Learned estimates of DFT results for materials that may not exist (not simulated directly).

With ML-r2SCAN+rVV10, we obtain for C₁₀H₁₂CuN₂O₈S₂ [P2₁/c] a formation enthalpy of -0.5 eV per atom.

With ML-DFT-r2SCAN, we obtain for HfMg6S4O4 [Fm-3m] a directionally averaged lattice thermal conductivity κl at room temperature for a monoisotopic composition (Peierls–Boltzmann equation, r2SCAN) of 5 W m-1 K-1.

With ML-DFT-r2SCAN, we obtain for the (0 0 1) surface plane of Gd₂GeB₂O₈ [P2₁/c] a γ_surf of 1.0 J/m².

With ML-HSE06+SOC, we obtain for the In₀.₅Ga₀.₅As₀.₁₈₇₅P₀.₃₇₅Sb₀.₄₃₇₅–Al₀.₅Ga₀.₅As heterointerface (substrate: Al₀.₆₈₇₅Ga₀.₃₁₂₅As(001)) (remark: this method failed a lab check) a valence-band offset (In₀.₅Ga₀.₅As₀.₁₈₇₅P₀.₃₇₅Sb₀.₄₃₇₅ minus Al₀.₅Ga₀.₅As) of 0.9 eV.